Estimated by a model fitted to DFT

| Formula | Functional | Remark | Result |
|---|---|---|---|
| Pm-3m MgAg(110) on P63/mmc Ti2GaC(10-10) | ML-estimated r2SCAN+rVV10 | - | interface separation energy 1.5 J/m2 |
| P21/m Pt6Si5(001) on Imma MgB7(001) | ML-estimated r2SCAN+rVV10 | this method failed a lab check: work of separation | interface separation energy 3.4 J/m2 |
| Mg4Nb2O9(0001) on a Bi2TeO6(110) substrate | ML-estimated r2SCAN+rVV10 | - | interface separation energy 1.5 J/m2 |
| Rb2Se(110) on a trigonal Si3N4(10-10) substrate | ML-estimated r2SCAN+rVV10 | - | interface separation energy 1.9 J/m2 |
| R-3m Ti5Al2C3(0001) on P4/nmm BaZrN2(001) | ML-estimated r2SCAN+rVV10 | this method failed a lab check: work of separation | interface separation energy 0.9 J/m2 |
| MoN(11-20) on a V2GaC(0001) substrate | ML-estimated r2SCAN+rVV10 | - | interface separation energy 5.1 J/m2 |
| CaAg(111) on a RbSmO2(0001) substrate | ML-estimated r2SCAN+rVV10 | this method failed a lab check: work of separation | interface separation energy 0.3 J/m2 |
| Mo2N(001) on a V5Si3(110) substrate | ML-estimated r2SCAN+rVV10 | - | interface separation energy 4.3 J/m2 |
| VTc(110) on a CdCN2(11-20) substrate | ML-estimated r2SCAN+rVV10 | this method failed a lab check: work of separation | interface separation energy 2 J/m2 |
| Sr(001)/NaTaO3(001) (orthorhombic perovskite type) | ML-estimated r2SCAN+rVV10 | this method failed a lab check: a work of adhesion's change between two substrates | work of interfacial separation per unit area 1.1 J/m2 |
| Ba3In2O6(001) on an AgInO2(01-12) substrate | ML-estimated r2SCAN+rVV10 | - | interface separation energy 0.9 J/m2 |
| δ-NbN(100) on a TlF3(010) substrate | ML-estimated r2SCAN+rVV10 | this method failed a lab check: work of separation | interface separation energy 4.2 J/m2 |
| Ba2CaWO6(112) on a LaLuO3(100) substrate | ML-estimated r2SCAN+rVV10 | - | interface separation energy 2.5 J/m2 |
| Ac(100) on a Ta(111) substrate | ML-estimated r2SCAN+rVV10 | - | interface separation energy 2.8 J/m2 |
| NiGe(011) on a ZrTe2(0001) substrate | ML-estimated r2SCAN+rVV10 | - | interface separation energy 0.6 J/m2 |
| NbIr(110) on a NbTe2(20-1) substrate | ML-estimated r2SCAN+rVV10 | - | interface separation energy 1.7 J/m2 |
| MgO(100) on a KCl(100) substrate | ML-estimated r2SCAN+rVV10 | - | interface separation energy 0.3 J/m2 |
| Fe(111) on a BaNbO3(110) substrate | ML-estimated r2SCAN+rVV10 | - | interface separation energy 2 J/m2 |
| ZrSiSe(001) on a KF(100) substrate | ML-estimated r2SCAN+rVV10 | this method failed a lab check: work of separation | interface separation energy 0.3 J/m2 |
| Cu2O(111) on a CaSe(100) substrate | ML-estimated r2SCAN+rVV10 | - | interface separation energy 1.1 J/m2 |
| Ti3Al(20-21) on a ZnAl2Se4(100) substrate | ML-estimated r2SCAN+rVV10 | this method failed a lab check: work of separation | interface separation energy 1.8 J/m2 |
| PtTe2(0001) on a MgO(100) substrate | ML-estimated r2SCAN+rVV10 | this method failed a lab check: work of separation | interface separation energy 0.4 J/m2 |
| Zr3O(0001) on a Ba3P2O8(0001) substrate | ML-estimated r2SCAN+rVV10 | this method failed a lab check: work of separation | interface separation energy 0.6 J/m2 |
| P-6m2 NbN(10-10) on P63/mmc Cr2AlC(0001) | ML-estimated r2SCAN+rVV10 | - | interface separation energy 3.9 J/m2 |